| formula | method | remark | predicted Tauc gap [eV] |
|---|---|---|---|
| glassy MgCaOxNy (Mg:Ca = 75:25, O:N = 93:7) | ML-r2SCAN with HSE06's shift | a learned potential made the glass; this method failed a lab check | 3.54 |
| glassy Ti0.53Te0.31La0.16O1.92 | ML-r2SCAN with HSE06's shift | a learned potential made the glass; this method failed a lab check | 3.78 |